Values estimated by a neural network for known or invented materials.

formula; symmetry; system; method; ionisation energy [eV]
Sr5La2GaAsSe4O4; P21/m; (011) surface, from the bulk band edges; ML-HSE; 3.95
LiBiO₂; R3̄m, #166; (0001) surface, from the bulk band edges; ML-r²SCAN; 4.06
CaI₂; P3̄m1, #164; (0001) surface, from the bulk band edges; ML-r²SCAN+rVV10; 6.80
wolframite-type ZnWO₄; -; (011) surface, from the bulk band edges; ML-r²SCAN; 7.11
BiSbTeSe2; R3m; (0001) surface, from the bulk band edges; ML-HSE; 5.25
NaPb2IO6; Fm-3m; (111) surface, from the bulk band edges; ML-r²SCAN; 5.10
KBBr₄; R3c, #161; (112̄0) surface, from the bulk band edges; ML-HSE; 7.56
B9As2NO9; C2/m; (111) surface, from the bulk band edges; ML-r²SCAN; 6.07